GeO₀.₄₉N glass by ML-r2SCAN with HSE06's shift (remark: a learned potential made the glass; this method failed a lab check) => estimated Tauc band gap 3.14 eV